Crystal & Symmetry & System & Method & Remark & Result \\
\hline
Cs2FePuF8 & Pmmm & - & ML-r²SCAN & - & estimated E$_{gap}$ 0.6 eV \\
hexagonal Ga$_{5}$RhZr$_{3}$ & P-62m & neutral missing Zr atom (v$_\text{Zr}$), under zirconium-rich conditions & ML-r²SCAN & - & E$_{f}$ 2.6 eV \\
monoclinic Li$_{2}$O$_{9}$SrV$_{3}$ & P2$_{1}$/c & - & ML-r2SCAN+U & - & conduction-band effective mass 15 m_0 \\
SrTi4(SbS4)6 & R-3 & - & ML-r²SCAN & without LO-TO splitting & top zone-centre optical mode 413 cm^-1 \\
Be2Ge3O8 & P21/c & temperature: 300 & ML-r²SCAN & - & directionally averaged lattice thermal conductivity κ$_{l}$ at 300 K for a monoisotopic composition (Peierls–Boltzmann equation, r2SCAN) 19 W/m-K \\
amorphous Al0.9Ba0.1O1.45 on InGaAs2 & - & - & ML-r2SCAN with hybrid band edges & a learned potential made the glass; this method failed a lab check & conduction band offset (Al$_{0.9}$Ba$_{0.1}$O$_{1.45}$ relative to InGaAs$_{2}$) 3.0 eV \\
tetragonal CeGeSc & P4/nmm & (001) surface plane & ML-r²SCAN & - & work function Φ 2.3 eV \\
amorphous Sn46Si26Ni23Ta5 oxide & - & - & ML-r2SCAN with HSE06's shift & a learned potential made the glass; this method failed a lab check & estimated Tauc-plot optical bandgap 3.3 eV \\
In$_{x}$Al$_{1-x}$As (x = 0.5625)/In$_{0.6875}$Al$_{0.3125}$As$_{0.6875}$P$_{0.3125}$ heterojunction, (001) orientation, at the in-plane lattice constant of InP & - & - & ML-HSE06+SOC & this method failed a lab check & valence band offset of In$_{0.5625}$Al$_{0.4375}$As with respect to In$_{0.6875}$Al$_{0.3125}$As$_{0.6875}$P$_{0.3125}$ 0.0 eV \\
triclinic C$_{12}$H$_{15}$N$_{5}$O$_{3}$ & P-1 & - & ML-HSE & without LO-TO splitting & top zone-centre optical mode 3283 cm^-1 \\
La$_{2}$O$_{3}$–Al$_{2}$O$_{3}$–Ta$_{2}$O$_{5}$–SiO$_{2}$ glass (35.7 mol% La$_{2}$O$_{3}$, 21.4 mol% Al$_{2}$O$_{3}$, 21.4 mol% Ta$_{2}$O$_{5}$, 21.4 mol% SiO$_{2}$) & - & - & ML-HSE & a learned potential made the glass & estimated band gap (tail states included) 5.3 eV \\
cubic As$_{4}$GaIn$_{3}$ & P-43m & Mn at an interstitial site (Mn$_\text{i}$) & an ML model of the study of a defect (r2SCAN+rVV10, against HSE06's band edges) & further charges may be stable & formation energy of the defect with the Fermi level at mid-gap, under growth conditions that favour it 0.9 eV \\
monoclinic Be$_{3}$CsInMg$_{3}$S$_{8}$ & Pm & - & ML-HSE & - & E$_{f}$ -1.3 eV atom⁻¹ \\
monoclinic Hg$_{6}$Se$_{7}$ & P2$_{1}$/m & P on the Se site (P$_\text{Se}$) & ML-r2SCAN+rVV10 with HSE06 band edges & further charges may be stable & (−1/0) CTL above the VBM 0.1 eV \\
tetragonal S$_{6}$Sc$_{5}$Se$_{10}$Y$_{5}$ & I4/mmm & - & ML-r2SCAN+rVV10, from the Fermi surface & - & average Drude plasma frequency 2.6 eV \\
hexagonal Hf$_{3}$Mo$_{2}$Sb$_{3}$ & P6$_{3}$/mcm & (11-22) surface plane & ML-r²SCAN & - & surface energy γ 1.0 J/m^2 \\
monoclinic HfNbTe$_{4}$ & C2/m & - & ML-r2SCAN+rVV10 & - & E$_{f}$ -0.7 eV atom⁻¹ \\
rhombohedral GaNTi$_{2}$ & R3m & (0001) surface plane & ML-GGA-PBEsol & - & work function Φ 4.7 eV \\
Rb2SrZn2Se4 & C2/m & at 300 K & ML-r2SCAN+rVV10 & - & κ$_{L}$ (isotopically pure) 1.2 W/m-K \\
Nb$_{2}$O$_{5}$–TiO$_{2}$ glass (38.9 mol% Nb$_{2}$O$_{5}$, 61.1 mol% TiO$_{2}$) & - & - & ML-r2SCAN+rVV10 & a learned potential made the glass & Young modulus 87 GPa \\
rhombohedral Al$_{2}$Mn$_{3}$Ni$_{3}$ & R3m & Al/Ni site exchange, charge: 0 & ML-r²SCAN & - & total energy change on exchanging the positions of two nearby atoms 0.2 eV \\
tetragonal Ga$_{2}$GeS & I-42d & - & ML-r2SCAN+rVV10, quasi-harmonic to first order & - & r²SCAN orientation-averaged coefficient of linear thermal expansion at 300 K 9 ×10⁻⁶ K⁻¹ \\
Pd(111) on WB(110) (α-MoB structure) & - & - & ML-r2SCAN+rVV10 & this method failed a lab check & ideal work of separation (W$_{sep}$) 4.0 J/m^2 \\
monoclinic FeN$_{14}$Pt$_{6}$Ti$_{12}$V$_{3}$ & P2/m & - & ML-r²SCAN & - & modulus of rigidity (G) 128 GPa \\
YCuZn6 & P2/c & - & ML-r²SCAN & - & free-carrier plasma frequency 5.2 eV \\
V solute in Ti at 500 K & - & - & ML-r²SCAN & - & Gibbs free energy of grain boundary segregation -0.2 eV \\
orthorhombic CoFe$_{4}$ & Fmmm & (001) surface plane & ML-RPBE & - & H adsorption energy (RPBE) -0.5 eV \\
Ge$_{15}$Te$_{48}$S$_{37}$ glass (at.%) & - & - & ML-r2SCAN with HSE06's shift & a learned potential made the glass; this method failed a lab check & estimated Tauc-plot optical bandgap 0.9 eV \\
amorphous Si69P26Y5 oxide & - & - & ML-r2SCAN+rVV10 & a learned potential made the glass & Young modulus 61 GPa \\
Al$_{x}$Ga$_{1-x}$As (x = 0.625)/Al$_{x}$Ga$_{1-x}$P (x = 0.75) heterojunction, (001) orientation, at the in-plane lattice constant of GaAs$_{0.5}$P$_{0.5}$ & - & - & ML-HSE06+SOC & this method failed a lab check & conduction band offset of Al$_{0.75}$Ga$_{0.25}$P with respect to Al$_{0.625}$Ga$_{0.375}$As -0.3 eV \\
trigonal Al$_{4}$Ga$_{2}$O$_{9}$ & P-3c1 & Cl at an interstitial site (Cl$_\text{i}$) & an ML model of the study of a defect (r2SCAN, against HSE06's band edges) & further charges may be stable & formation energy of the defect with the Fermi level at mid-gap, under growth conditions that favour it 8.7 eV \\
amorphous B88Ti12 oxide & - & - & ML-r2SCAN+rVV10 & a learned potential made the glass & formation energy -2.6 eV atom⁻¹ \\